Machine-learning estimates, not calculations

Calculations on C on Si's site next to P on O's site in alpha-quartz SiO2 (space group P3221) with ML-HSE06 hybrid DFT (remark: shallow levels aren't counted) yield a (0/−) CTL above the VBM of 4.75 eV.

Calculations on B on Mg's site next to P on O's site in MgO (space group Fm-3m) with estimated HSE06 hybrid DFT (remark: shallow levels aren't counted) yield a (+/0) CTL above the VBM of 2.13 eV.

With ML-predicted HSE06 hybrid DFT, we obtain for O-site Te complexed with Ga-site Hf in beta-gallium(III) oxide (remark: shallow levels aren't counted) a (3+/+) CTL above the VBM of 1.31 eV.

Calculations on a Sn monovacancy complexed with Sn-site Ge in tetragonal rutile stannic oxide with ML-predicted HSE06 hybrid DFT (remark: shallow levels aren't counted) yield a (3−/4−) CTL above the VBM of 2.6 eV.